Machine-learning estimates, not calculations

- rutile GeO2 (P42/mnm), As_O-Se_O pair: estimated HSE06 binding energy with the Fermi level at the conduction band's bottom 0.32 eV